Neither calculated nor measured, every value below is a machine-learned model's estimate of what the named method would find. Some random noise has been added.

If you need the bulk-to-interface segregation energy for interstitial Pt at an interface site in the Au/Si(111) stack (remark: an idealized interface), surrogate DFT-r2SCAN gives -1.35 eV.
As for interstitial S at the boundary between Si(001) and a film of Gd (remark: an idealized interface), the best-site segregation energy with surrogate DFT-r2SCAN comes out at -6.9 eV.
System: Na at an interstitial site at the boundary between SiGe(001) and a film of amorphous Y2O3 (remark: an idealized interface; a learned potential made the glass); functional: surrogate DFT-r2SCAN; dopant segregation energy (best interface site relative to the semiconductor interior, negative if the interface is preferred): -2.8 eV.
The surrogate DFT-r2SCAN number for the interface segregation energy (lowest-energy interface site minus semiconductor bulk site) of the N_Ge substitutional defect at the interface of Ge(111) with an overlayer of PtGa2 (remark: an idealized interface) is about 0.02 eV.
At the surrogate DFT-r2SCAN level, the segregation energy (best interface site versus semiconductor bulk, negative values favour pile-up) for a substitutional Bi atom at the boundary between Ge(001) and a film of amorphous La2O3 (remark: an idealized interface; a learned potential made the glass) is about -1.56 eV.
Turning to a substitutional Mg atom at the TiPt3/Ge(001) interface (remark: an idealized interface), the surrogate DFT-r2SCAN dopant segregation energy amounts to -1.62 eV.
For the energy of segregation (dopant at the optimal interface site minus dopant in the semiconductor) of an interface between TaB (relaxed from COD 2310099) and SiGe(110) containing the Sn-on-Si substitution (remark: an idealized interface), surrogate DFT-r2SCAN yields -0.1 eV.
When the S_Si substitutional defect placed at the Ir-on-Si(110) interface (remark: an idealized interface) is treated with surrogate DFT-r2SCAN, the segregation energy (dopant energy at the best interface site minus that inside the semiconductor) is -1.9 eV.
When the Nb/Si(001) interface with an interstitial Pd atom (remark: an idealized interface) is treated with surrogate DFT-r2SCAN, the solute segregation energy (energy with the dopant at its preferred interface site less that with it in the semiconductor) is about -1.9 eV.
Based on surrogate DFT-r2SCAN, the segregation energy (energy change on moving the dopant from inside the semiconductor to its most stable interface site) for Ni at an interstitial site at the junction of amorphous Ga0.9Al0.1O1.5 and Si(001) (remark: an idealized interface; a learned potential made the glass) is estimated at about -0.2 eV.
The surrogate DFT-r2SCAN prediction for the segregation energy (final minus initial energy as the dopant leaves the semiconductor interior for the best interface site) of Bi on the Si sublattice at an interface site in the Ca2N/Si(111) stack (remark: an idealized interface) is -1.53 eV.
Surrogate DFT-r2SCAN puts the solute segregation energy (energy with the dopant at its preferred interface site less that with it in the semiconductor) for a single Bi atom replacing Si at an interface site in the LaZn/Si(001) stack (remark: an idealized interface) at -2.1 eV.
In this work, the segregation energy (energy change on moving the dopant from inside the semiconductor to its most stable interface site) for a substitutional Bi atom at the buried interface of RhO2-covered Si(110) (remark: an idealized interface) at the surrogate DFT-r2SCAN level is -2.41 eV.
The short answer is that the surrogate DFT-r2SCAN bulk-to-interface segregation energy for Mo at an interstitial site located at the Ge(111)/TaGe2 (CrSi2 type) boundary (remark: an idealized interface) is -4.0 eV.
Q: What is the surrogate DFT-r2SCAN bulk-to-interface transfer energy (dopant energy at the best interface site minus that in the semiconductor) for Sb at a site normally held by Si at an interface site in the BaGe (relaxed from COD 2311050)/Si(111) stack (remark: an idealized interface)? A: about -1.6 eV.
For the segregation energy (dopant energy at the best interface site minus that inside the semiconductor) for the Au interstitial placed at the Pt2Ge-on-Ge(111) interface (remark: an idealized interface), the surrogate DFT-r2SCAN value is about -1.57 eV.
